Estimated by a model fitted to DFT

C (space group Fd-3m), migration of interstitial O, diamond-cubic, charge -2 by ML-r2SCAN => migration energy 2.82 eV
ZnSe (space group F-43m), As(Zn) diffusing via V(Zn) in the +1 charge state, zinc-blende by ML-r2SCAN => long-range migration barrier 2.01 eV
Sc2O3 (space group Ia-3), N_i, q = +1, bixbyite by ML-r2SCAN => rate-limiting migration barrier 1.55 eV
TiO2 (space group P42/mnm), Re migration by the interstitial mechanism, rutile, charge +5 by ML-estimated r2SCAN => energy barrier for diffusion (excluding formation) 1.63 eV
TaC (space group Fm-3m), S migration by the vacancy mechanism, rock-salt, on C's site, paired with a vacancy of C by ML-estimated r2SCAN => long-range migration barrier 3.57 eV
CoSi2 (space group Fm-3m), P migration by the vacancy mechanism, fluorite-type, on Co's site, paired with a vacancy of Co by ML-estimated r2SCAN => kinetic barrier to long-range diffusion 2.83 eV
GaN (space group P63mc), Cl_N + V_N complex [+3], wurtzite by ML-predicted r2SCAN => rate-limiting migration barrier 4.02 eV
silicon, +1 state of the interstitial Lu atom by surrogate HSE06 => migration energy 1.8 eV
α-quartz SiO2, interstitial H atoms carrying total charge -1 by ML-predicted HSE06 => migration barrier 0.76 eV
LiTaO3 (space group R3c), Au(i)(+1), rhombohedral by estimated r2SCAN => long-range migration barrier 1.26 eV
GaAs (space group F-43m), interstitial Sn atom with charge +4, zinc-blende by estimated r2SCAN => long-range migration barrier 1.78 eV
LaAlO3 (space group R-3c), -1 state of interstitial N atoms, rhombohedral by ML-r2SCAN => migration barrier 1.29 eV